{"compound": "Al7O10", "space_group": "R32", "system": "at 300 K", "method": "ML-r2SCAN+rVV10", "median vg (heat carriers) [km s⁻¹]": 5.04}
{"compound": "Rb2WO3S", "space_group": "C2/m", "method": "ML-r2SCAN", "estimated derivative of the smallest direct gap with respect to ln V [eV]": 0.51}
{"compound": "Ho2O2Te", "space_group": "P-3m1", "system": "Zr on Ho's site", "method": "ML-HSE06", "remark": "further charges may be stable; 4f levels left out", "(0/-1) charge transition level below the CBM [eV]": 0.01}
{"compound": "Al18Ti2Y3", "space_group": "Fd-3m", "method": "ML-r2SCAN", "ε2^inter(2 eV)": 27.8}
{"compound": "CCaNa2O8Si2", "space_group": "P6_322", "method": "ML-r2SCAN", "CB1–CB2 separation [eV]": 1.07}
{"compound": "BiLi2S2SbSe2", "space_group": "R-3m", "method": "ML-r2SCAN", "vibrational Helmholtz energy A_vib at 1000 K [meV atom⁻¹]": -435}
{"compound": "Sc2Co3Ca", "space_group": "P63/mmc", "method": "ML-r2SCAN", "spin polarisation at the Fermi level [%]": -17}
{"compound": "Ag3Bi3Cu2Pd2Sr2", "space_group": "Cm", "method": "ML-r2SCAN", "minimum principal-axis bare plasma energy ħω_p,min [eV]": 2.43}
{"compound": "LiZnRhF6", "space_group": "P-31c", "method": "ML-HSE06", "bandgap calculated with spin–orbit coupling (SOC) [eV]": 4.46}
{"compound": "Ca2Se4SnSr", "space_group": "P2/m", "method": "ML-r2SCAN+rVV10", "energy offset between the first and second valence bands [eV]": 0.986}
{"compound": "Sc2(CN2)3 (scandium carbodiimide)", "space_group": "C2/m", "method": "ML-r2SCAN", "vibrational Helmholtz energy A_vib at 200 K [meV atom⁻¹]": 107.9}
{"compound": "O8P2RaZn2", "space_group": "R-3", "method": "ML-r2SCAN+SOC", "conduction-band spin splitting [meV]": 0.0}
{"compound": "Cu3La2NbP4", "space_group": "P-4m2", "method": "ML-r2SCAN", "remark": "probably metallic, and in good metals electrons carry most of the heat", "lower limit of lattice thermal conductivity [W/m·K]": 0.86}
{"compound": "NiO6SSn", "space_group": "P-31c", "system": "at 300 kelvin", "method": "ML-r2SCAN+U", "lattice heat conductivity [W/m·K]": 16.5}
{"compound": "AgBiIn", "space_group": "F-43m", "method": "ML-r2SCAN", "average interband contribution to Im(ε) in the 800–2500 nm range": 33.5}
{"compound": "Al2In2Li2Ni3Pt3", "space_group": "Cmmm", "method": "ML-r2SCAN", "DOS at EF [per eV per atom]": 0.323}
{"compound": "GeK2SSe2", "space_group": "C2/m", "method": "ML-r2SCAN+rVV10", "CB1–CB2 separation [eV]": 0.77}
{"compound": "Ag2MgPtS4", "space_group": "I222", "method": "ML-r2SCAN", "highest infrared-active longitudinal optical mode frequency [cm^-1]": 391}
{"compound": "GeIn4Sc3", "space_group": "Cc", "method": "ML-r2SCAN", "resistivity–mean free path product along the worst axis [×10⁻¹⁶ Ω m²]": 28.1}
{"compound": "CaNi3Sb3", "space_group": "C2/c", "method": "ML-r2SCAN+rVV10", "magnitude of the spin polarisation P at the Fermi energy [%]": 2.6}
{"compound": "Al2HfIr2Mn2V", "space_group": "P-4m2", "method": "ML-r2SCAN", "Poisson's ratio": 0.305}
{"compound": "BiCl6KLi2", "space_group": "R-3", "method": "ML-r2SCAN+rVV10 shifted to the HSE06 gap", "index of refraction along c at a wavelength of 589 nm": 1.81}
{"compound": "Pt7Cu on InP(001)", "method": "ML-r2SCAN with HSE06 band edges", "remark": "this method failed a lab check", "p-type Schottky barrier [eV]": 0.91}
{"compound": "NiO6Ra2Ta", "space_group": "Fm-3m", "method": "ML-r2SCAN+U", "CIE 1976 lightness": 34.2}
{"compound": "AlVO4 (aluminium orthovanadate)", "space_group": "C2/m", "method": "ML-r2SCANh", "bandgap calculated with spin–orbit coupling (SOC) [eV]": 3.45}
{"compound": "ScMnNb6Sn2W3", "space_group": "P3m1", "method": "ML-r2SCAN", "C13 [GPa]": 114}
{"compound": "CuMnRbS2", "space_group": "I-4m2", "method": "ML-r2SCAN+rVV10", "effective hole mass parallel to the ab plane [m_e]": 1.31}
{"compound": "AgInK2P2", "space_group": "Ibam", "method": "ML-r2SCAN", "ratio of bulk modulus to shear modulus": 1.88}
{"compound": "PrRbS2", "space_group": "P4/mmm", "method": "ML-r2SCAN+rVV10", "mass per unit volume [g/cm^3]": 4.10}
{"compound": "Cs3F8", "space_group": "Cc", "method": "ML-r2SCAN+U+rVV10", "C66 [GPa]": 10.0}
{"compound": "Ag2O11Ta4", "space_group": "R3c", "method": "ML-r2SCAN+SOC", "r2SCAN band gap with spin-orbit coupling [eV]": 2.98}
{"compound": "MoO6Sr3", "space_group": "P1", "method": "ML-r2SCAN", "μ0M [T]": 0.007}